Estimates, from a fitted model

ML-estimated bulk modulus [GPa]:
LaMn0.2Ga0.8O3: 170
Hg4SnCr2: 62
N4La2O9: 50